La5B2As6 (C2/m), neutral missing B atom (VB), B-rich conditions | ML-r2SCAN meta-GGA | formation energy: 1.36 eV
TiAs2Se7 (P2_1/c), neutral missing Se atom (VSe), Se-rich conditions | ML-r2SCAN meta-GGA | formation energy: 0.53 eV
AlHfN2 (R-3m), neutral N vacancy, N-rich | ML-r2SCAN meta-GGA | formation energy: 3.62 eV
Cr2Pd2N (R-3m), neutral missing N atom (VN), N-rich conditions | ML-r2SCAN meta-GGA | formation energy: 2.31 eV
CeHf6N9 (R-3), neutral missing Ce atom (VCe), Ce-rich conditions | ML-r2SCAN+rVV10 | formation energy: 4.57 eV
ScAu2 (Imma), neutral Au vacancy, Au-rich | ML-r2SCAN meta-GGA | formation energy: 1.40 eV
Ba8Pa7O24 (P-3m1), neutral missing O atom (VO), O-rich conditions | ML-r2SCAN meta-GGA | formation energy: 6.29 eV
IrPTe (Pbca), neutral Ir vacancy, Ir-rich | ML-r2SCAN meta-GGA | formation energy: 4.58 eV